Surrogate-model predictions

Formula	Space group	Case	Theory	Remark	Result
GaP	-	vacancy–Be complex (V$_{\mathrm{Ga}}$–Be$_{\mathrm{Ga}}$)	surrogate HSE06	shallow levels aren't counted	(4−/3−) defect level above the top of the valence band 1.72 eV
monoclinic HfO2	P21/c	S on O's site next to interstitial K	ML-predicted HSE06	shallow levels aren't counted	(3+/5+) defect level above the top of the valence band 1.29 eV
sinoite (Si$_{2}$N$_{2}$O)	-	W–N complex (W$_{\mathrm{Si}}$–N$_{\mathrm{O}}$)	ML-HSE06	shallow levels aren't counted	(2−/1−) defect level above the top of the valence band 6.31 eV
GaAs	-	vacancy–F complex (V$_{\mathrm{As}}$–F$_{\mathrm{As}}$)	estimated HSE06	shallow levels aren't counted	(0/1+) defect level above the top of the valence band 0.88 eV
monoclinic ZrO2	P21/c	Be on Zr's site next to Ca on Zr's site	surrogate HSE06	shallow levels aren't counted	(2−/1−) defect level above the top of the valence band 1.42 eV
argutite (GeO$_{2}$)	-	Nb–Mg complex (Nb$_{\mathrm{Ge}}$–Mg$_{\mathrm{Ge}}$)	ML-estimated HSE06	shallow levels aren't counted	(1−/0) defect level above the top of the valence band 0.8 eV
zinc-blende SiGe	-	Ga–Be complex (Ga$_{\mathrm{Si}}$–Be$_{\mathrm{Ge}}$), atomically ordered alloy	estimated HSE06	shallow levels aren't counted	(3−/2−) defect level above the top of the valence band 0.54 eV
α-quartz SiO2	P3221	S on O's site next to Sr on Si's site	surrogate HSE06	shallow levels aren't counted	(2−/1−) defect level above the top of the valence band 4.61 eV
tungstenite (WS$_{2}$)	P6$_{3}$/mmc	Re–Hf complex (Re$_{\mathrm{W}}$–Hf$_{\mathrm{W}}$)	ML-estimated HSE06	shallow levels aren't counted	(1−/0) defect level above the top of the valence band 0.13 eV
ZnO	-	Sb–Li complex (Sb$_{\mathrm{Zn}}$–Li$_{\mathrm{Zn}}$)	surrogate HSE06	shallow levels aren't counted	(0/1+) defect level above the top of the valence band 2.14 eV
2H-WSe2	P63/mmc	interstitial Li next to interstitial Ni	estimated HSE06	shallow levels aren't counted	(1+/2+) defect level above the top of the valence band 0.34 eV
GaN	-	Y–Ca complex (Y$_{\mathrm{Ga}}$–Ca$_{\mathrm{Ga}}$)	estimated HSE06	shallow levels aren't counted	(0/1+) defect level above the top of the valence band 0.11 eV
Ge	-	N–Cu complex (N$_{\mathrm{i}}$–Cu$_{\mathrm{i}}$)	surrogate HSE06	shallow levels aren't counted	(0/1+) defect level above the top of the valence band 0.09 eV
C	Fd-3m	interstitial K next to interstitial Na	estimated HSE06	shallow levels aren't counted	(0/2+) defect level above the top of the valence band 4.65 eV
θ-Al2O3	C2/m	Hf on Al's site next to Mo on Al's site	ML-HSE06	shallow levels aren't counted	(1+/2+) defect level above the top of the valence band 3.11 eV
AlAs	-	Ti–C complex (Ti$_{\mathrm{Al}}$–C$_{\mathrm{As}}$)	ML-HSE06	shallow levels aren't counted	(1−/0) defect level above the top of the valence band 1.4 eV
ZnTe	-	O–Y complex (O$_{\mathrm{i}}$–Y$_{\mathrm{Zn}}$)	ML-predicted HSE06	shallow levels aren't counted	(1−/1+) defect level above the top of the valence band 2.14 eV
wurtzite BeO	P6$_{3}$mc	F–La complex (F$_{\mathrm{i}}$–La$_{\mathrm{Be}}$)	ML-estimated HSE06	shallow levels aren't counted	(2−/0) defect level above the top of the valence band 7.92 eV
hexagonal La2O3	P-3m1	Ga on La's site next to interstitial N	ML-HSE06	shallow levels aren't counted	(1−/1+) defect level above the top of the valence band 2.62 eV
monoclinic Ga$_{2}$O$_{3}$	-	Cr–C complex (Cr$_{\mathrm{i}}$–C$_{\mathrm{O}}$)	ML-estimated HSE06	shallow levels aren't counted	(1+/2+) defect level above the top of the valence band 2.6 eV
Si	-	Co–K complex (Co$_{\mathrm{i}}$–K$_{\mathrm{Si}}$)	ML-HSE06	shallow levels aren't counted	(1+/2+) defect level above the top of the valence band 0.09 eV
cubic In$_{2}$O$_{3}$	-	Zn–La complex (Zn$_{\mathrm{In}}$–La$_{\mathrm{In}}$)	surrogate HSE06	shallow levels aren't counted	(0/1+) defect level above the top of the valence band 0.69 eV
rhombohedral LaAlO$_{3}$	R-3c	P–C complex (P$_{\mathrm{La}}$–C$_{\mathrm{O}}$)	ML-estimated HSE06	shallow levels aren't counted	(4+/6+) defect level above the top of the valence band 2.08 eV
4H-SiC	P63mc	Co on C's site next to a vacancy of C	ML-predicted HSE06	shallow levels aren't counted	(2+/3+) defect level above the top of the valence band 0.28 eV
tetragonal SrTiO$_{3}$	-	Ga–Al complex (Ga$_{\mathrm{Sr}}$–Al$_{\mathrm{Sr}}$)	ML-HSE06	shallow levels aren't counted	(1−/0) defect level above the top of the valence band 3.38 eV
C-type Y$_{2}$O$_{3}$	-	N–Be complex (N$_{\mathrm{O}}$–Be$_{\mathrm{Y}}$)	ML-estimated HSE06	shallow levels aren't counted	(2−/1−) defect level above the top of the valence band 3.07 eV
GaSb	-	N–C complex (N$_{\mathrm{i}}$–C$_{\mathrm{Sb}}$)	surrogate HSE06	shallow levels aren't counted	(2−/0) defect level above the top of the valence band 0.53 eV
HfSiO4	I41/amd	Al on Si's site next to interstitial K	surrogate HSE06	shallow levels aren't counted	(0/1+) defect level above the top of the valence band 0.41 eV
beta-Si$_{3}$N$_{4}$	-	Na–Na complex (Na$_{\mathrm{i}}$–Na$_{\mathrm{i}}$)	ML-HSE06	shallow levels aren't counted	(2−/0) defect level above the top of the valence band 5.55 eV
anatase TiO$_{2}$	-	N–La complex (N$_{\mathrm{i}}$–La$_{\mathrm{Ti}}$)	ML-HSE06	shallow levels aren't counted	(0/1+) defect level above the top of the valence band 2.21 eV
cubic BN	-	Nb–Ca complex (Nb$_{\mathrm{B}}$–Ca$_{\mathrm{B}}$)	ML-predicted HSE06	shallow levels aren't counted	(1−/0) defect level above the top of the valence band 4.38 eV
rutile SnO$_{2}$	-	Si–Ni complex (Si$_{\mathrm{Sn}}$–Ni$_{\mathrm{Sn}}$)	ML-predicted HSE06	shallow levels aren't counted	(0/1+) defect level above the top of the valence band 0.72 eV